glassy Bi$_{2}$O$_{3}$-La$_{2}$O$_{3}$-WO$_{3}$-TeO$_{2}$ (29.1 mol% Bi$_{2}$O$_{3}$, 20.1 mol% La$_{2}$O$_{3}$ and 19.4 mol% TeO$_{2}$, balance WO$_{3}$) by ML-r2SCAN+rVV10 (remark: a learned potential made the glass) → Young's modulus 46 GPa
amorphous P55Si29Zn16 oxide by ML-r2SCAN+rVV10 (remark: a learned potential made the glass) → Young's modulus 53 GPa